Calculated results with some random noise added

Crystal & System & Functional & Transition level below conduction band (+1/0) [eV] \\
\hline
monoclinic HfO2 & W on the Hf site & approximate HSE06 & 2.15 \\